Rough figures, taken from calculations and perturbed at random

1. monoclinic HfO2, hydrogen–sulfur complex (H_i–S_O): approximate hybrid DFT (HSE06) (remark: a level of S_O–H_i may be missing) charge-state transition level (1-/1+) referenced to the VBM 3.87 eV